Ag (space group Ia-3), (111) surface
functional: ML-DFT (r2SCAN)
γ$_{surf}$: 0.9 J m-2

monoclinic Ta$_{36}$AlSi$_{17}$C$_{18}$ (space group Cm), (001) face
functional: ML-DFT (r2SCAN)
γ$_{surf}$: 2.2 J m-2

rhombohedral CoGaAs (space group R$\bar{3}$m), (10$\bar{1}$4) face
functional: ML-DFT (r2SCAN)
γ$_{surf}$: 0.8 J m-2

ZrReSi (space group P4122), (001) surface
functional: ML-DFT (r2SCAN)
γ$_{surf}$: 2.4 J m-2

MgC4N6 (space group Pnnm), (010) surface
functional: ML-DFT (r2SCAN)
γ$_{surf}$: 0.2 J m-2

orthorhombic ZnBiO$_{2}$I (space group Cmcm), (130) face
functional: ML-DFT (r2SCAN)
γ$_{surf}$: 0.3 J m-2

monoclinic Ag$_{2}$ZnGeTe$_{2}$S$_{2}$ (space group C2), (201) face
functional: ML-r2SCAN+rVV10
γ$_{surf}$: 0.5 J m-2

Au7Mn2 (space group P-3m1), (01-12) surface
functional: ML-r2SCAN+rVV10
γ$_{surf}$: 1.3 J m-2

Mg16S15Br (space group I-43m), (211) surface
functional: ML-DFT (r2SCAN)
γ$_{surf}$: 0.7 J m-2

orthorhombic Sr$_{3}$Al$_{3}$Si$_{2}$ (space group Cmcm), (130) face
functional: ML-DFT (r2SCAN)
γ$_{surf}$: 0.7 J m-2

orthorhombic BaFe$_{2}$N$_{2}$ (space group Pmmn), (100) face
functional: ML-DFT (r2SCAN)
γ$_{surf}$: 0.9 J m-2

orthorhombic Bi$_{3}$Se (space group Cmcm), (010) face
functional: ML-r2SCAN+rVV10
γ$_{surf}$: 0.3 J m-2

orthorhombic CeS$_{2}$ (cerium disulfide) (space group Imma), (110) face
functional: ML-r2SCAN+rVV10
γ$_{surf}$: 0.7 J m-2

rhombohedral LiBa$_{3}$NbO$_{6}$ (space group R$\bar{3}$c), (11$\bar{2}$0) face
functional: ML-DFT (r2SCAN)
γ$_{surf}$: 0.7 J m-2

cubic HfAl$_{7}$ (space group Fm$\bar{3}$m), (111) face
functional: ML-DFT (r2SCAN)
γ$_{surf}$: 0.9 J m-2

rhombohedral Zr$_{2}$Sb$_{3}$ (space group R$\bar{3}$), (21$\bar{3}$1) face
functional: ML-DFT (r2SCAN)
γ$_{surf}$: 0.7 J m-2

Cu5HgSe4 (space group P-4), (102) surface
functional: ML-DFT (r2SCAN)
γ$_{surf}$: 0.3 J m-2

monoclinic BaLaI$_{4}$ (space group C2/c), (110) face
functional: ML-r2SCAN+rVV10
γ$_{surf}$: 0.3 J m-2

monoclinic LuGaHfO$_{5}$ (space group P2/m), (301) face
functional: ML-r2SCAN+rVV10
γ$_{surf}$: 1.3 J m-2

cubic Ho$_{3}$Ga (space group Pm$\bar{3}$m), (221) face
functional: ML-DFT (r2SCAN)
γ$_{surf}$: 1.1 J m-2

orthorhombic SrIn$_{2}$Te$_{2}$Se$_{2}$ (space group Cccm), (011) face
functional: ML-DFT (r2SCAN)
γ$_{surf}$: 0.2 J m-2

Ca4MgCu (space group F-43m), (511) surface
functional: ML-DFT (r2SCAN)
γ$_{surf}$: 0.6 J m-2

tetragonal ZrGeTe (space group P4/nmm), (103) face
functional: ML-DFT (r2SCAN)
γ$_{surf}$: 0.7 J m-2

rhombohedral Sm$_{2}$AsSb (space group R$\bar{3}$m), (10$\bar{1}$4) face
functional: ML-DFT (r2SCAN)
γ$_{surf}$: 0.6 J m-2

cubic Mn$_{2}$FeRh (space group F$\bar{4}$3m), (100) face
functional: ML-DFT (r2SCAN)
γ$_{surf}$: 2.0 J m-2

triclinic Nb$_{48}$GaGe$_{15}$ (space group P1), (1$\bar{1}$0) face
functional: ML-DFT (r2SCAN)
γ$_{surf}$: 2.2 J m-2

tetragonal ZrCu$_{2}$Al$_{2}$ (space group P4/nmm), (001) face
functional: ML-DFT (r2SCAN)
γ$_{surf}$: 1.9 J m-2

Co2AlRh3Se2S6 (space group R-3m), (10-11) surface
functional: ML-r2SCAN+rVV10
γ$_{surf}$: 1.2 J m-2

BaAlPt2 (space group R-3m), (0001) surface
functional: ML-DFT (r2SCAN)
γ$_{surf}$: 0.7 J m-2

monoclinic CaLa$_{2}$GeO$_{6}$ (space group P2$_{1}$/c), (011) face
functional: ML-r2SCAN+U
γ$_{surf}$: 1.2 J m-2

monoclinic WCu$_{3}$As$_{4}$ (space group P2/m), (011) face
functional: ML-DFT (r2SCAN)
γ$_{surf}$: 0.6 J m-2

orthorhombic LiAlSi$_{2}$C$_{3}$ (space group Cmc2$_{1}$), (001) face
functional: ML-DFT (r2SCAN)
γ$_{surf}$: 1.8 J m-2